Surrogate-model predictions

formula & functional & remark & result \\
\hline
film of CoSn(10$\bar{1}$0) [P6/mmm] on Ir(110) [Fm$\bar{3}$m] & ML-estimated r2SCAN+rVV10 & - & work of separation (WoS) 4.19 J/m² \\
film of TiSi$_2$(010) [Fddd] on Ge$_2$Sb$_2$Te$_5$(0001) [P$\bar{3}$m1] & ML-estimated r2SCAN+rVV10 & this method failed a lab check: work of separation & work of separation (WoS) 1.12 J/m² \\
Fm-3m HgF2(111) on P4/nmm BiOBr(001) & ML-estimated r2SCAN+rVV10 & - & work of separation (WoS) 0.29 J/m² \\
P4/mmm TaRu(101) on I-4 Ti3Ge(110) & ML-estimated r2SCAN+rVV10 & - & work of separation (WoS) 3.66 J/m² \\
film of Zr(10$\bar{1}$0) [P6$_3$/mmc] on Sb$_2$TeSe$_2$(0001) [R3m] & ML-estimated r2SCAN+rVV10 & this method failed a lab check: work of separation & work of separation (WoS) 2.7 J/m² \\
film of InTe(111) [Fm$\bar{3}$m] on CoSi(110) [P2$_1$3] & ML-estimated r2SCAN+rVV10 & - & work of separation (WoS) 1.36 J/m² \\
Cmcm VB(001) on I4/mmm MoSi2(101) & ML-estimated r2SCAN+rVV10 & - & work of separation (WoS) 3.95 J/m² \\
Fm-3m SrTe(100) on P212121 Ag2SiO3(001) & ML-estimated r2SCAN+rVV10 & - & work of separation (WoS) 1.15 J/m² \\
film of TiC(100) [Fm$\bar{3}$m] on VIr$_3$(100) [Pm$\bar{3}$m] & ML-estimated r2SCAN+rVV10 & - & work of separation (WoS) 4.48 J/m² \\
film of SrTiO$_3$(110) [Pm$\bar{3}$m] on AgCuS(010) [Cmcm] & ML-estimated r2SCAN+rVV10 & - & work of separation (WoS) 0.59 J/m² \\
P63/mmc AlTi4N3(0001) on Fm-3m Co2FeGa(100) & ML-estimated r2SCAN+rVV10 & - & work of separation (WoS) 4.77 J/m² \\
film of C(0001) [P6$_3$/mmc] on Mo(100) [Im$\bar{3}$m] & ML-estimated r2SCAN+rVV10 & - & work of separation (WoS) 1.91 J/m² \\
film of TiSi$_2$(021) [Cmcm] on Li$_2$Se(111) [Fm$\bar{3}$m] & ML-estimated r2SCAN+rVV10 & this method failed a lab check: work of separation & work of separation (WoS) 0.44 J/m² \\
interface between Ca(001) and rutile-type RuO$_2$(101) & ML-estimated r2SCAN+rVV10 & this method has passed no lab check, and failed one on pairs that react & interfacial cleavage energy 3.78 J/m² \\
film of Ca$_2$SnO$_4$(101) [Pbam] on SiO$_2$(100) [P4$_1$2$_1$2] & ML-estimated r2SCAN+rVV10 & - & work of separation (WoS) 2.89 J/m² \\
Pm-3m TmTl(110) on I4/mmm Ba4As2O(001) & ML-estimated r2SCAN+rVV10 & this method failed a lab check: work of separation & work of separation (WoS) 0.94 J/m² \\
film of PdTe$_2$(0001) [P$\bar{3}$m1] on CoAl(111) [Pm$\bar{3}$m] & ML-estimated r2SCAN+rVV10 & - & work of separation (WoS) 3.28 J/m² \\
film of Sc$_2$C(01$\bar{1}$1) [P$\bar{3}$m1] on GdNbO$_4$(110) [C2/c] & ML-estimated r2SCAN+rVV10 & this method failed a lab check: work of separation & work of separation (WoS) 1.85 J/m² \\
Pm-3m Pd3Sn(111) on Fm-3m Au(111) & ML-estimated r2SCAN+rVV10 & - & work of separation (WoS) 2.69 J/m² \\
Pm-3m LaMg(110) on P21/c Ca3WO6(001) & ML-estimated r2SCAN+rVV10 & this method failed a lab check: work of separation & work of separation (WoS) 1.36 J/m² \\
Cmcm Pd3Te2(010) on I41md NbP(103) & ML-estimated r2SCAN+rVV10 & - & work of separation (WoS) 2.09 J/m² \\
film of Sc$_3$InN(111) [Pm$\bar{3}$m] on Ge(111) [Fd$\bar{3}$m] & ML-estimated r2SCAN+rVV10 & this method failed a lab check: work of separation & work of separation (WoS) 2.56 J/m² \\
film of Cu$_2$HgGeS$_4$(001) [I$\bar{4}$2m] on CaSnO$_3$(100) [Pnma] & ML-estimated r2SCAN+rVV10 & - & work of separation (WoS) 0.78 J/m² \\
film of ZrRu(100) [Pm$\bar{3}$m] on SrTl(110) [Pm$\bar{3}$m] & ML-estimated r2SCAN+rVV10 & - & work of separation (WoS) 2.69 J/m² \\
film of SrRuO$_3$(010) [Pnma] on PbSb$_2$O$_6$(10$\bar{1}$2) [P$\bar{3}$1m] & ML-estimated r2SCAN+rVV10 & this method failed a lab check: work of separation & work of separation (WoS) 1.79 J/m² \\
film of YH$_2$(111) [Fm$\bar{3}$m] on HfGe$_2$(010) [Cmcm] & ML-estimated r2SCAN+rVV10 & - & work of separation (WoS) 2.24 J/m² \\
film of MgCu$_2$(100) [Fd$\bar{3}$m] on Na(110) [Im$\bar{3}$m] & ML-estimated r2SCAN+rVV10 & - & work of separation (WoS) 1.28 J/m² \\
film of VB(111) [Cmcm] on NiGe(101) [Pnma] & ML-estimated r2SCAN+rVV10 & - & work of separation (WoS) 3.76 J/m² \\
film of AlTi$_4$N$_3$(0001) [P6$_3$/mmc] on 6H SiC(10$\bar{1}$0) & ML-estimated r2SCAN+rVV10 & this method failed a lab check: work of separation & work of separation (WoS) 5.46 J/m² \\
P63/mmc PdTe(10-10) on Fm-3m NaBr(100) & ML-estimated r2SCAN+rVV10 & this method failed a lab check: work of separation & work of separation (WoS) 0.22 J/m² \\
interface between Ga(010) and MnP-type PdSi(111) & ML-estimated r2SCAN+rVV10 & this method has passed no lab check, and failed one on pairs that react & interfacial cleavage energy 2.01 J/m² \\
I4/mmm MoSi2(101) on R-3m LiRhO2(10-14) & ML-estimated r2SCAN+rVV10 & this method failed a lab check: work of separation & work of separation (WoS) 2.64 J/m² \\